Estimated by a model fitted to DFT

{"formula": "4H-SiC", "sg": "P63mc", "case": "O_C-Zn_C complex", "xc": "ML-HSE06", "binding energy associated with O_C(0) + Zn_C(-2) → O_C–Zn_C(-2) [eV]": 1.16}